# ML estimates for known or invented materials

formula & space group & method & first-moment Debye temperature [K] \\
\hline
GeSb4Se6O & P-3m1 & ML-r²SCAN+rVV10 & 250 \\